| compound | method | remark | Schottky barrier Φn [eV] |
|---|---|---|---|
| interface between MgGa2 and Si(110) | ML-r²SCAN with HSE06 band edges | this method failed a lab check | 0.6 |
| Hf2Cu on InAlP2(001) | ML-r²SCAN with HSE06 band edges | this method failed a lab check | 1.0 |
| interface between VSi2 and GaN(10-10) | ML-r²SCAN with HSE06 band edges | this method failed a lab check | 0.7 |
| interface between SrGe and 4H-SiC(0001) | ML-r²SCAN with HSE06 band edges | this method failed a lab check | 0.7 |
| Ti2Ga3 on ZnO(10-10) | ML-r²SCAN with HSE06 band edges | this method failed a lab check | -0.3 |
| PdGa on GaN(0001) | ML-r²SCAN with HSE06 band edges | this method failed a lab check | 1.2 |
| Yb3Ge5 on GaP(001) | ML-r²SCAN with HSE06 band edges | this method failed a lab check | 0.8 |
| Lu5Si3 on diamond(111) | ML-r²SCAN with HSE06 band edges | this method failed a lab check | 4.1 |
| interface between PdSb2 and GaN(000-1) | ML-r²SCAN with HSE06 band edges | this method failed a lab check | 1.7 |
| YGa2 on β-Ga2O3(-201) | ML-r²SCAN with HSE06 band edges | this method failed a lab check | -0.2 |
| interface between HfRh3 and diamond(110) | ML-r²SCAN with HSE06 band edges | this method failed a lab check | 4.3 |
| interface between ReSi and InAlP2(001) | ML-r²SCAN with HSE06 band edges | this method failed a lab check | 1.2 |